Estimated by a model fitted to DFT

estimated r2SCAN+rVV10 predicts that a trigonal MgI₂(0001)/trigonal CaMg₂Sb₂(0001) junction has a work of separation per unit area of 0.2 J/m^2.